Predictions of a model fitted to DFT for real and hypothetical materials (not simulated directly):

| formula | space group | functional | predicted E_gap [eV] |
|---|---|---|---|
| CsSi2 | P-3m1, No. 164 | ML-GGA-PBEsol | 0.00 |